Ba3Sn3Sb4O16 (Cmcm)
functional: ML-r²SCAN
electron effective mass: 0.8 electron masses